We used a machine-learned model to estimate what the named method would give for every value below; these are not calculations or measurements. Some random noise has been added.

The entry for the Cl_i defect where ZrSi$_{2}$ meets Si (110) (remark: an idealized interface) records the ML-predicted r²SCAN interfacial segregation energy as -4.0 eV.
Turning to substitutional S on the Si site at the junction of BaSi$_{6}$ (relaxed from COD 8103027) and Si (100) (remark: an idealized interface), the ML-predicted r²SCAN dopant segregation energy amounts to -2.7 eV.
Result for the vacancy-centred AsTe2V cluster in silicon-I, ML-predicted HSE level, full dissociation energy (cost of separating the cluster into a vacancy and individual dopants, all neutral): about 7.5 eV.
Going by ML-predicted r2SCAN+rVV10, the impurity-modified work of separation for the Al$_{3}$Sc (111)/TaSi$_{2}$ (0001) (C40 type) junction incorporating 5.1e14 F atoms per square centimetre (remark: this method has passed no lab check, and failed one on pairs that react) should be 1.6 J/m^2.
Property: binding energy (positive if they attract) (between neutral defects); system: B on Ge's site next to interstitial B in zinc-blende SiGe (F-43m, an ordered alloy); ML-predicted HSE value: 2.1 eV.
This section concerns In (101) deposited over Mg at a coverage of 0.88 ML on B-terminated MgB$_{2}$ (0001) (aluminium diboride type) (remark: this method has passed no lab check, and failed one on pairs that react), whose film-substrate work of separation (including relaxation, with the impurity remaining on the surface where it is more stable) in ML-predicted r2SCAN+rVV10 is 1.7 J/m^2.
ML-predicted HSE | Bi on P's site next to interstitial Ru in zinc-blende GaP (F-43m) | complex binding energy for neutral pair from neutral constituents (isolated defects minus complex) | 0.3 eV
Within ML-predicted r²SCAN, the relaxed separation work (lower of the values for leaving the impurity on the film or on the substrate) for the Tl (0001)/W$_{2}$C (111) (ζ-Fe2N type) boundary decorated with Mn at a coverage of 1.21 ML (remark: not checked against measurements) comes to 1.9 J/m^2.
